ML estimates for real and hypothetical materials

Compound & Method & Remark & Work of separation [J/m²] \\
\hline
hexagonal CdSe (11-20) deposited on orthorhombic Ag$_2$BaSnS$_4$ (010) & ML-r2SCAN+rVV10 & this method failed a lab check & 0.5 \\